Machine-learning estimates, not calculations

{"formula": "ferroelectric orthorhombic HfO2", "case": "nearest-neighbor pair of C in place of one O atom and As replacing a Hf atom", "xc": "ML-predicted HSE06", "remark": "shallow levels aren't counted", "-3/-5 level relative to the VBM [eV]": 5.34}
{"formula": "monoclinic ZrO2", "case": "Mg on Zr's site next to a vacancy of Zr", "xc": "surrogate HSE06", "charge-conserving binding energy for Mg_Zr(-2) + v_Zr(-2) → Mg_Zr–v_Zr(-4) [eV]": 0.16}
{"formula": "sapphire (Al2O3)", "case": "nearest-neighbour pair of C on the O sublattice and the Sn-on-Al substitution", "xc": "surrogate HSE06", "remark": "shallow levels aren't counted", "+1/0 ionization level above the VBM [eV]": 2.84}